ML-r2SCAN+rVV10 gives the (010) facet of orthorhombic NaLiMg₄P₄ (space group Iba2) (from the bulk band edges) an ionization potential of 4.20 eV.